At the ML-r2SCAN+rVV10 with HSE06 band edges level, bcc Na(100)/cubic GaAs(111)B, fit 2 (remark: this method failed a lab check) shows an electron barrier of 0.65 eV.